Predictions of a model fitted to DFT

Compound; Symmetry; Theory; Shear modulus [GPa]
Pd4LaBaSi4; P4/mmm; ML-r²SCAN; 42.0